Estimated by a model fitted to DFT

Within surrogate r2SCAN+rVV10, the interface between Sr (111) and W5Si3-type Mo5Si3 (101) (remark: this method has passed no lab check, and failed one on pairs that react) is found to have a reversible work per unit area to separate the interface into two free surfaces of 2.2 J/m².
IrSi (101) (Pnma) grown on MgPd (110) (Pm-3m) was studied in surrogate r2SCAN+rVV10, where its work per unit area to separate the interface into two free surfaces equals 2.97 J/m².
Within surrogate r2SCAN+rVV10, TbHg (110) (Pm-3m) grown on PtGeSe (100) (Pca2_1) (remark: this method failed a lab check: work of separation) is found to have a work per unit area to separate the interface into two free surfaces of 2.27 J/m².
Re(0001) on Mo-ended Mo2B(001) (CuAl2 structure) was studied in surrogate r2SCAN+rVV10 (remark: this method has passed no lab check, and failed one on pairs that react), where its reversible work per unit area to separate the interface into two free surfaces equals 5.78 J/m².
I-42d CuAlS2(101) on Fd-3m ZnAl2O4(110) was studied in surrogate r2SCAN+rVV10, where its work per unit area to separate the interface into two free surfaces equals 1.5 J/m².
Pd7Se4 (110) (P2_12_12) grown on Ru5Si3 (010) (Pbam) was studied in surrogate r2SCAN+rVV10, where its work per unit area to separate the interface into two free surfaces equals 3.15 J/m².
CaZnF4 (001) (I4_1/a) grown on CaI2 (0001) (P-3m1) was studied in surrogate r2SCAN+rVV10, where its work per unit area to separate the interface into two free surfaces equals 0.27 J/m².
Within surrogate r2SCAN+rVV10, ScPd3 (100) (Pm-3m) grown on Ga2AsP (100) (P-4m2) [zincblende (110)] (remark: this method failed a lab check: work of separation) is found to have a work per unit area to separate the interface into two free surfaces of 2.19 J/m².
Within surrogate r2SCAN+rVV10, the interface between Sn (100) and BaO-terminated cubic perovskite-type BaTiO3 (001) (remark: this method failed a lab check: a work of adhesion's change between two substrates) is found to have a reversible work per unit area to separate the interface into two free surfaces of 0.51 J/m².
ZrTe (10-11) (P-6m2) grown on NdN (100) (Fm-3m) was studied in surrogate r2SCAN+rVV10 (remark: this method failed a lab check: work of separation), where its work per unit area to separate the interface into two free surfaces equals 1.64 J/m².
Fm-3m La(111) on P21/c Co2Al9(101) was studied in surrogate r2SCAN+rVV10, where its work per unit area to separate the interface into two free surfaces equals 2.86 J/m².
Within surrogate r2SCAN+rVV10, Al2O3 (0001) (R-3c) grown on RbLuSe2 (10-14) (R-3m) is found to have a work per unit area to separate the interface into two free surfaces of 1.16 J/m².
Within surrogate r2SCAN+rVV10, the interface between Al (001) and C-terminated antiperovskite-type Ti3AlC (001) (remark: this method has passed no lab check, and failed one on pairs that react) is found to have a reversible work per unit area to separate the interface into two free surfaces of 2.5 J/m².
Bi4Se3 (0001) (R-3m) grown on RbDyO2 (10-14) (R-3m) was studied in surrogate r2SCAN+rVV10 (remark: this method failed a lab check: work of separation), where its work per unit area to separate the interface into two free surfaces equals 0.43 J/m².
Within surrogate r2SCAN+rVV10, the interface between Ta (110) and Ti-terminated orthorhombic perovskite-type CaTiO3 (010) (remark: this method failed a lab check: a work of adhesion's change between two substrates) is found to have a reversible work per unit area to separate the interface into two free surfaces of 2.65 J/m².
Fe2B (101) (I4/mcm) grown on PdGe (101) (Pnma) was studied in surrogate r2SCAN+rVV10, where its work per unit area to separate the interface into two free surfaces equals 3.09 J/m².